Machine-learning estimates, not calculations

According to ML-r2SCAN, vacancy-mediated selenium diffusion on the tantalum sublattice in bcc tantalum has a migration barrier of 1.14 eV.

According to ML-estimated r2SCAN, vacancy-mediated germanium diffusion on the zinc sublattice in zinc telluride (charge state -2) has a migration barrier of 1.48 eV.

At the ML-estimated r2SCAN level, Se_i migration in ordered ferroelectric HZO (charge state +2) shows a migration barrier of 1.5 eV.

According to ML-predicted r2SCAN, Mn_i migration in rhombohedral yttrium oxyfluoride (charge state +1) has a migration barrier of 1.99 eV.

At the ML-estimated HSE06 level, N migration by the interstitial mechanism in SrTiO3 (space group I4/mcm) (tetragonal, charge -3) shows a migration barrier of 1.59 eV.

According to ML-predicted r2SCAN, vacancy-mediated oxygen diffusion on the silicon sublattice in C54 titanium disilicide has a migration barrier of 1.02 eV.

At the ML-predicted HSE06 level, Ba_i migration in hexagonal boron nitride (charge state +2) shows a migration barrier of 0.51 eV.

At the ML-predicted HSE06 level, Pd_i migration in fluorite-type calcium fluoride (charge state +1) shows a migration barrier of 1.66 eV.

At the ML-r2SCAN level, vacancy-mediated lutetium diffusion on the aluminum sublattice in θ-alumina (charge state -3) shows a migration barrier of 2.75 eV.

According to ML-predicted r2SCAN, Au_i migration in zircon-type hafnium silicate (charge state +3) has a migration barrier of 0.93 eV.

According to ML-predicted r2SCAN, Pd_i migration in zinc-blende ZnS (charge state +3) has a migration barrier of 0.85 eV.

According to surrogate r2SCAN, vacancy-mediated rhenium diffusion on the silicon sublattice in silicon (charge state -2) has a migration barrier of 1.79 eV.

At the estimated r2SCAN level, vacancy-mediated arsenic diffusion on the oxygen sublattice in β-gallium oxide (charge state -1) shows a migration barrier of 3.6 eV.

At the ML-predicted HSE06 level, vacancy-mediated yttrium diffusion on the carbon sublattice in diamond-cubic carbon (charge state -1) shows a migration barrier of 9.16 eV.

According to ML-predicted r2SCAN, vacancy-mediated oxygen diffusion on the titanium sublattice in hcp titanium has a migration barrier of 1.4 eV.

According to ML-r2SCAN, Ti migration by the interstitial mechanism in SiC (space group P63mc) (4H, charge 0) has a migration barrier of 2.72 eV.

According to ML-predicted r2SCAN, vacancy-mediated copper diffusion on the gold sublattice in gold has a migration barrier of 0.68 eV.

At the ML-predicted r2SCAN level, Ni_i migration in gallium phosphide (charge state +1) shows a migration barrier of 0.39 eV.

According to estimated HSE06, Zr_i migration in zinc-blende boron arsenide (charge state +1) has a migration barrier of 3.05 eV.

At the ML-predicted r2SCAN level, B_i migration in monoclinic zirconia (charge state +1) shows a migration barrier of 1.36 eV.

At the ML-estimated r2SCAN level, Mn_i migration in anatase titanium dioxide (charge state 0) shows a migration barrier of 0.9 eV.